Estimated by a model fitted to DFT

Within ML-predicted HSE06, the Ca_Al-Ni_i pair in wurtzite AlN (remark: shallow levels aren't counted) is found to have a 0/-1 level, VBM-referenced of 3.25 eV.
Within ML-estimated HSE06, the nearest-neighbour pair of Fe substituting for Al and C occupying one O site in α-Al2O3 (remark: shallow levels aren't counted) is found to have a +6/+5 thermodynamic level (from VBM) of 0.37 eV.
Within ML-predicted HSE06, the Cl_O-Ni_i complex in β-Ga2O3 (C2/m) (remark: shallow levels aren't counted) is found to have a thermodynamic charge transition level (+2/+1) from the valence band of 2.81 eV.
Within estimated HSE06, a nearest-neighbor pair of tellurium substituting for silicon and nitrogen at a carbon site in 4H-SiC (remark: shallow levels aren't counted) is found to have a transition level above valence band (0/-1) of 3 eV.
Within estimated HSE06, the Al_Hf-O_Hf complex in HfO2 (Pca21) (remark: shallow levels aren't counted) is found to have a E(+1/0) − E_VBM of 1.34 eV.
Within estimated HSE06, the complex formed by copper in an interstitial position and vanadium in an interstitial position in silicon-I (remark: shallow levels aren't counted) is found to have a (2+/1+) thermodynamic transition level above the valence band edge of 0.48 eV.
Within surrogate HSE06, Fe in place of one Si atom paired with Sn in place of one Si atom in alpha-quartz SiO2 (P3221) (remark: shallow levels aren't counted) is found to have a position of the -1/-2 level above the VBM of 7 eV.
Be on Si's site next to Nb on Si's site in β-Si3N4 (P63/m) was studied in ML-predicted HSE06 (remark: shallow levels aren't counted), where its (+1/0) level measured from the valence band maximum equals 0.17 eV.
Within estimated HSE06, an extra, interstitial C atom beside the Sn vacancy in rutile SnO2 (P42/mnm) (remark: shallow levels aren't counted) is found to have a ε(0/-1) − E_V of 2 eV.
Within ML-HSE06, a complex of P on the Ga sublattice and an interstitial Li atom at nearest-neighbour separation in wurtzite GaN (P63mc) (remark: shallow levels aren't counted) is found to have a ε(+3/+1) − E_V of 2.27 eV.
Substitutional Ti on the La sublattice next to the La vacancy in rhombohedral LaAlO3 was studied in surrogate HSE06 (remark: shallow levels aren't counted), where its 0/-1 level relative to the VBM equals 0.62 eV.
Within ML-estimated HSE06, a complex of the Si monovacancy and Al on the Ge sublattice at nearest-neighbour separation in SiGe, ordered as zinc blende (the real alloy is random) (remark: shallow levels aren't counted) is found to have a position of the -1/-2 level above the VBM of 0.77 eV.
Within ML-predicted HSE06, a complex of N at a site normally held by S and Si on the S sublattice at nearest-neighbour separation in molybdenite (MoS2) (P63/mmc) (remark: shallow levels aren't counted) is found to have a location of ε(0/-1) above the valence band edge of 0.31 eV.
A tungsten atom occupying a strontium site next to a vacancy on the strontium site in tetragonal SrTiO3 was studied in ML-estimated HSE06 (remark: shallow levels aren't counted), where its energy of the 0/-1 transition above the valence band top equals 3.05 eV.
Within estimated HSE06, As in place of one O atom paired with an O_i interstitial in monoclinic ZrO2 (remark: shallow levels aren't counted) is found to have a position of the +1/-1 level above the VBM of 3.2 eV.
A scandium atom occupying a gallium site paired with a gallium vacancy in zinc-blende GaAs was studied in estimated HSE06 (remark: shallow levels aren't counted), where its -2/-3 charge-state transition energy above the VBM equals 0.72 eV.
The Li_Ge-Zr_Ge pair in quartz-type GeO2 was studied in estimated HSE06 (remark: shallow levels aren't counted), where its location of ε(-1/-2) above the valence band edge equals 3.45 eV.
Ge on La's site next to Li on La's site in hexagonal La2O3 was studied in ML-HSE06 (remark: shallow levels aren't counted), where its energy of the -3/-5 transition above the valence band top equals 4.74 eV.